## Cu2HgSnSe4 (No. 31), point defect Mg(Cu), in the growth that favours it most
ML-r2SCAN with HSE06 band edges results
remark: further charges may be stable
defect formation energy at mid-gap: 0.15 eV

## Ca2BiO2(AsO4) (No. 36), point defect Sn(Bi)
ML-HSE06 results
remark: further charges may be stable
trap level Et − Ev (-/0): 2.39 eV

## Os3Mg on amorphous ZrO2
ML-r2SCAN results
remark: a learned potential made the glass; this method failed a lab check
WF_eff: 3.75 eV

## Cs2SiSeS2 (No. 12)
ML-r2SCAN+rVV10 results
predicted band gap Eg: 3.06 eV

## CuCd2O3 (No. 146)
ML-r2SCAN+U results
predicted band gap Eg: 0.42 eV

## PtBi–Si (111) interface
ML-r2SCAN with HSE06 band edges results
remark: this method failed a lab check
electron barrier height: 0.70 eV

## monolayer α-In2Se3 (tetrahedral In down) supported on Rh (110)
ML-r2SCAN+rVV10 with HSE06 band edges results
remark: this method failed a lab check
electron barrier height: 0.28 eV

## Si0.28125Ge0.65625Sn0.0625/Ge1−xSnx (x = 0.09375) interface (substrate: Si(001))
ML-HSE06+SOC results
remark: this method failed a lab check
valence band step from Ge0.90625Sn0.09375 to Si0.28125Ge0.65625Sn0.0625: -0.34 eV

## Ga2Te5 (101) on top of AlP (110)
ML-r2SCAN+rVV10 with HSE06 band edges results
valence band step from AlP to Ga2Te5: 0.68 eV

## NbRh2Pd (No. 123)
ML-r2SCAN results
plasma energy: 4.76 eV

## Ga0.33Te0.27S0.27As0.08Sb0.05 glass
an ML model of a learned potential results
density: 4.55 g/cm³

## Y4AlCeS9 (No. 41)
ML-r2SCAN results
effective hole mass: 33 m0

## C (No. 194), dilute point defect B(C)
ML-r2SCAN+rVV10 results
dissolution energy from the elemental solute: 1.04 eV

## Al(001) on Ti-ended TiB2(0001) (aluminium diboride structure)
ML-r2SCAN+rVV10 results
remark: this method failed a lab check
interfacial cleavage energy: 4.20 J/m²

## Si1−xGex (x = 0.96875)/ZnSe interface (substrate: Ge(110))
ML-HSE06+SOC results
remark: this method failed a lab check
valence band step from ZnSe to Si0.03125Ge0.96875: 1.56 eV

## Cd2SnO4 (No. 139), point defect N(O), in the growth that favours it most
ML-r2SCAN with HSE06 band edges results
remark: further charges may be stable
defect formation energy at mid-gap: 3.17 eV